Values estimated by a neural network for materials that may not exist

Within ML-HSE06, Ba2GdNbS6 (space group Fm-3m) is found to have a predicted energy gap of 0.96 eV. Fm-3m Cu(100) on P3121 GaPO4(0001) was studied in ML-r²SCAN+rVV10 (remark: this method failed a lab check), where its work of separation equals 1.63 J m⁻². the Sr5TeS4(010) surface (space group C2/m, no. 12) (from the bulk band edges) was studied in ML-r²SCAN+rVV10, where its ionization potential (IP) equals 4.35 eV. Within ML-HSE06 + spin-orbit coupling, the interface of GaAs0.1875P0.3125Sb0.5 with AlAs0.625P0.375 on GaAs(001) (remark: this method failed a lab check) is found to have a conduction band lineup (AlAs0.625P0.375 measured from GaAs0.1875P0.3125Sb0.5) of -0.41 eV. P63/mmc C(0001) on C2/m CuAl(001) was studied in ML-r²SCAN+rVV10 (remark: this method failed a lab check), where its work of separation equals 0.41 J m⁻². Sr4Te2SeS (space group P2/m, no. 10) was studied in ML-HSE06, where its predicted energy gap equals 2.43 eV. The (131) surface of TiGeO4 (space group Cmcm) (from the bulk band edges) was studied in ML-r²SCAN+U, where its ionization potential (IP) equals 7.90 eV. NbLaSi3 (space group R3m, no. 160) was studied in ML-r2SCAN, where its formation enthalpy equals -0.59 eV atom⁻¹.